* amorphous Al50Zr29Hf21 oxide: ML-DFT (r2SCAN) (remark: a learned potential made the glass) static relative permittivity 15.3
* a-In-Bi-Si (34 at.% Bi and 32 at.% Si, balance In): ML-DFT (r2SCAN) (remark: a learned potential made the glass) static relative permittivity 27.5
* melt-quenched amorphous Si-Se (39 at.% Se, balance Si): ML-DFT (r2SCAN) (remark: a learned potential made the glass) static relative permittivity 9.2
* melt-quenched amorphous tin aluminum hafnium oxide (Al/(Sn+Al+Hf) = 0.37, Hf/(Sn+Al+Hf) = 0.11): ML-DFT (r2SCAN) (remark: a learned potential made the glass) static relative permittivity 13.2
* melt-quenched amorphous SiSrON (29.4 at.% Si, 10.3 at.% Sr, 42.1 at.% O and 18.1 at.% N): ML-DFT (r2SCAN) (remark: a learned potential made the glass) static relative permittivity 8.1
* amorphous B68Al21Zn11 oxide: ML-DFT (r2SCAN) (remark: a learned potential made the glass) static relative permittivity 5.16
* melt-quenched amorphous silicon aluminum sodium magnesium oxide (Al/(Si+Al+Na+Mg) = 0.19, Na/(Si+Al+Na+Mg) = 0.19, Mg/(Si+Al+Na+Mg) = 0.06): ML-DFT (r2SCAN) (remark: a learned potential made the glass) static relative permittivity 5.54
* melt-quenched amorphous SiAlBON (25.6 at.% Si, 9 at.% Al, 3 at.% B, 48.7 at.% O and 13.7 at.% N): ML-DFT (r2SCAN) (remark: a learned potential made the glass) static relative permittivity 5.49
* melt-quenched amorphous titanium aluminum strontium boron oxide (Al/(Ti+Al+Sr+B) = 0.38, Sr/(Ti+Al+Sr+B) = 0.13, B/(Ti+Al+Sr+B) = 0.07): ML-DFT (r2SCAN) (remark: a learned potential made the glass) static relative permittivity 14.3
* melt-quenched amorphous germanium zirconium tin oxide (Ge$_{0.75}$Zr$_{0.17}$Sn$_{0.08}$O$_2$): ML-DFT (r2SCAN) (remark: a learned potential made the glass) static relative permittivity 8.4
* melt-quenched amorphous (In$_{0.79}$Ga$_{0.21}$)$_2$O$_3$: ML-DFT (r2SCAN) (remark: a learned potential made the glass) static relative permittivity 15.4
* melt-quenched amorphous bismuth zirconium oxide (Zr/(Bi+Zr) = 0.47): ML-DFT (r2SCAN) (remark: a learned potential made the glass) static relative permittivity 25.4
* melt-quenched amorphous gallium lanthanum indium oxide (Ga$_{0.64}$La$_{0.29}$In$_{0.07}$O$_{1.5}$): ML-DFT (r2SCAN) (remark: a learned potential made the glass) static relative permittivity 15.5
* amorphous Si44B37W11Ge8 oxide: ML-DFT (r2SCAN) (remark: a learned potential made the glass) static relative permittivity 4.36
* melt-quenched amorphous zirconium yttrium oxide (Y/(Zr+Y) = 0.28): ML-DFT (r2SCAN) (remark: a learned potential made the glass) static relative permittivity 22.6
* amorphous Si84Te16 oxide: ML-DFT (r2SCAN) (remark: a learned potential made the glass) static relative permittivity 5.01
* melt-quenched amorphous indium silicon lutetium oxide (In$_{0.9}$Si$_{0.06}$Lu$_{0.04}$O$_{1.53}$): ML-DFT (r2SCAN) (remark: a learned potential made the glass) static relative permittivity 15.5
* melt-quenched amorphous silicon aluminum germanium oxide (Al/(Si+Al+Ge) = 0.16, Ge/(Si+Al+Ge) = 0.11): ML-DFT (r2SCAN) (remark: a learned potential made the glass) static relative permittivity 4.35
* melt-quenched amorphous BAlMgSiON (19.7 at.% B, 13.5 at.% Al, 6.7 at.% Mg, 4.9 at.% Si, 32.5 at.% O and 22.6 at.% N): ML-DFT (r2SCAN) (remark: a learned potential made the glass) static relative permittivity 7.18
* melt-quenched amorphous Se-Ga-Sb (39 at.% Ga and 17 at.% Sb, balance Se): ML-DFT (r2SCAN) (remark: a learned potential made the glass) static relative permittivity 16.6
* melt-quenched amorphous Se-Te-Sb-Ge (29 at.% Te, 25 at.% Sb and 16 at.% Ge, balance Se): ML-DFT (r2SCAN) (remark: a learned potential made the glass) static relative permittivity 28.1
* melt-quenched amorphous aluminum silicon niobium oxide (Al$_{0.77}$Si$_{0.14}$Nb$_{0.09}$O$_{1.66}$): ML-DFT (r2SCAN) (remark: a learned potential made the glass) static relative permittivity 8.8
* melt-quenched amorphous tin gallium indium zinc oxide (Ga/(Sn+Ga+In+Zn) = 0.24, In/(Sn+Ga+In+Zn) = 0.14, Zn/(Sn+Ga+In+Zn) = 0.05): ML-DFT (r2SCAN) (remark: a learned potential made the glass) static relative permittivity 14.3
* amorphous S95Mg5 oxide: ML-DFT (r2SCAN) (remark: a learned potential made the glass) static relative permittivity 5.91